Surrogate-model predictions

| compound | theory | remark | result |
|---|---|---|---|
| Ta2N(11-2-1)/PdTe(10-10) interface | ML-r²SCAN+rVV10 | - | interface separation energy 2.27 J/m^2 |
| Pbca PdSe2(001) on P42/nmc ZrO2(001) | ML-r²SCAN+rVV10 | - | interface separation energy 0.32 J/m^2 |
| P21/c NdS2(100) on Fm-3m AgBr(110) | ML-r²SCAN+rVV10 | - | interface separation energy 0.84 J/m^2 |
| LaSeF(10-12)/SiC(100) [F-43m] interface | ML-r²SCAN+rVV10 | - | interface separation energy 2.18 J/m^2 |
| Ag(001)/wurtzite-structured GaN(10−10) interface | ML-r²SCAN+rVV10 | this method failed its lab check | work of interfacial separation per unit area 1.37 J/m^2 |
| YMg(110)/Zr3Si(100) interface | ML-r²SCAN+rVV10 | - | interface separation energy 2.52 J/m^2 |
| TbAsO4(110)/CaO2(001) interface | ML-r²SCAN+rVV10 | - | interface separation energy 0.85 J/m^2 |
| TbZn(100)/VH2(111) interface | ML-r²SCAN+rVV10 | - | interface separation energy 2.67 J/m^2 |
| Ta2B(211)/Na(100) interface | ML-r²SCAN+rVV10 | - | interface separation energy 1.3 J/m^2 |
| NdHg(110)/SmSI(0001) interface | ML-r²SCAN+rVV10 | this method failed a lab check: work of separation | interface separation energy 0.66 J/m^2 |
| PrB6(111)/Sr3V2O8(0001) interface | ML-r²SCAN+rVV10 | this method failed a lab check: work of separation | interface separation energy 0.86 J/m^2 |
| NdTe(100)/ZnCl2(110) interface | ML-r²SCAN+rVV10 | this method failed a lab check: work of separation | interface separation energy 0.77 J/m^2 |
| CoSn2(110)/Ho(0001) interface | ML-r²SCAN+rVV10 | - | interface separation energy 3.03 J/m^2 |
| Ni2B(211)/Pt(110) interface | ML-r²SCAN+rVV10 | - | interface separation energy 4.18 J/m^2 |
| Al(100)/InSe(0001) [P6_3/mmc] interface | ML-r²SCAN+rVV10 | this method failed a lab check: work of separation | interface separation energy 0.27 J/m^2 |
| Fd-3m Bi2Ir2O7(100) on P42/nmc ZrO2(100) | ML-r²SCAN+rVV10 | this method failed a lab check: work of separation | interface separation energy 1.62 J/m^2 |
| ScAlCO(01-12)/BaTe2(112) interface | ML-r²SCAN+rVV10 | - | interface separation energy 0.94 J/m^2 |
| Fd-3m YPt2(110) on Pnma YCrO3(001) | ML-r²SCAN+rVV10 | this method failed a lab check: work of separation | interface separation energy 2.17 J/m^2 |
| Ni(111)/rock salt-structured TaC(110) interface | ML-r²SCAN+rVV10 | this method has passed no lab check, and failed one on pairs that react | work of interfacial separation per unit area 4.65 J/m^2 |
| Fe2B(101)/Ti5Al2C3(0001) interface | ML-r²SCAN+rVV10 | - | interface separation energy 4.76 J/m^2 |
| hexagonal Co(10-11)/FeNi(101) interface | ML-r²SCAN+rVV10 | - | interface separation energy 5.16 J/m^2 |
| PdHg(101)/SiO2(100) [P4_12_12] interface | ML-r²SCAN+rVV10 | this method failed a lab check: work of separation | interface separation energy 1.42 J/m^2 |
| KO(110)/RuTe2(100) interface | ML-r²SCAN+rVV10 | - | interface separation energy 0.55 J/m^2 |
| Bi2MgO6(110)/Ca3BiN(110) interface | ML-r²SCAN+rVV10 | - | interface separation energy 3.1 J/m^2 |
| YPt3(111)/Pd2B(101) interface | ML-r²SCAN+rVV10 | - | interface separation energy 3.38 J/m^2 |
| Ti5Se4(100)/LiZnN(110) interface | ML-r²SCAN+rVV10 | this method failed a lab check: work of separation | interface separation energy 1.2 J/m^2 |
| Nb3Pt(100)/Ta5B6(010) interface | ML-r²SCAN+rVV10 | - | interface separation energy 5.96 J/m^2 |
| PmPo(100)/PbSe(111) interface | ML-r²SCAN+rVV10 | this method failed a lab check: work of separation | interface separation energy 0.81 J/m^2 |
| Cu(100)/Ag2ZnSiO4(010) interface | ML-r²SCAN+rVV10 | this method failed a lab check: work of separation | interface separation energy 1.74 J/m^2 |
| Mo3Te4(10-11)/PbTe(100) interface | ML-r²SCAN+rVV10 | this method failed a lab check: work of separation | interface separation energy 0.4 J/m^2 |
| Zn(10-10)/SnO2(101) interface | ML-r²SCAN+rVV10 | this method failed a lab check: work of separation | interface separation energy 1.24 J/m^2 |
| P4/mmm BaNb4O6(001) on F-43m ZnTe(100) | ML-r²SCAN+rVV10 | this method failed a lab check: work of separation | interface separation energy 1.07 J/m^2 |